Machine-learning estimates, not calculations

4H-SiC (P63mc), C on Si's site next to interstitial Ni; surrogate HSE06; charge-neutral pair binding energy: 1.02 eV